formula  space group  system  theory  remark  result
Bi4Tl3S8  No. 164  -  ML-r2SCAN+rVV10  -  E_form -0.41 eV atom⁻¹
CdS2H2  No. 123  -  ML-r2SCAN+U+rVV10  -  electron effective mass 0.30 m_e
MgCN2  No. 166  O substituting for N (O_N)  ML-HSE06  further charges may be stable  trap level E_t − E_v (+1/0) 3.10 eV
Cs2PaRu3O12  R-3m  -  ML-r2SCAN  -  estimated energy band gap 0.00 eV
Hg2IrAc2La2  No. 12  neutral Ir vacancy (V_Ir), Ir-rich  ML-r2SCAN  -  E_form 1.91 eV
CuZr2O10P2  No. 14  (100) face, from the bulk band edges  ML-r2SCAN  -  ionization energy 7.29 eV
In7Al4HoCe7Sb  No. 215  -  ML-r2SCAN  -  plasma frequency ω_p 1.33 eV
Ru(0001) on BaSO4(001) (baryte structure)  -  -  ML-r2SCAN+rVV10 with HSE06 band edges  -  electron injection barrier 3.98 eV
glassy ZrNbOxNy (Zr:Nb = 64:36, O:N = 89:11)  -  -  ML-r2SCAN  a learned potential made the glass  static dielectric constant 25.7
Mo  No. 229  Cu at infinite dilution  ML-r2SCAN  -  solution enthalpy referenced to the pure solute element 1.12 eV
glassy Ba0.73W0.27O1.54  -  -  ML-r2SCAN+rVV10  a learned potential made the glass  E 36.5 GPa
ZrO2  Pca21  interstitial H  ML-r2SCAN with HSE06 band edges  further charges may be stable  trap level E_t − E_v (+1/0) 4.06 eV